Estimates for ideal, clean interfaces

surrogate r2SCAN+rVV10 run on film of Co(0001) (P6₃/mmc) on K(110) (Im3̄m) finished: work of interfacial separation = 1.1 J/m^2
surrogate r2SCAN+rVV10 run on film of Fe₂O₃(0001) (R3̄c) on SeO₂(100) (P4₂/mbc) finished: work of interfacial separation = 0.5 J/m^2
surrogate r2SCAN+rVV10 run on Sc₂Si₂O₇(110)–Bi(0001) interface (remark: this method failed a lab check: a work of adhesion's change between two substrates) finished: work of separation (WoS) = 0.3 J/m^2
surrogate r2SCAN+rVV10 run on film of MoO₂(101) (P4₂/mnm) on Ru(0001) (P6₃/mmc) finished: work of interfacial separation = 3 J/m^2
surrogate r2SCAN+rVV10 run on film of MgPd(111) (Pm3̄m) on CeO₂(111) (Fm3̄m) (remark: this method failed a lab check: work of separation) finished: work of interfacial separation = 1.4 J/m^2
surrogate r2SCAN+rVV10 run on film of V₃Sb(100) (Pm3̄n) on Pb₂ZrTiO₆(100) (I4mm) [perovskite (110)] (remark: this method failed a lab check: work of separation) finished: work of interfacial separation = 2.5 J/m^2
surrogate r2SCAN+rVV10 run on P6/mmm TaB2(10-11) on Pnma Ca3SiO(110) (remark: this method failed a lab check: work of separation) finished: work of interfacial separation = 1.6 J/m^2
surrogate r2SCAN+rVV10 run on film of Th(111) (Fm3̄m) on TaAs(101) (I4₁md) finished: work of interfacial separation = 3 J/m^2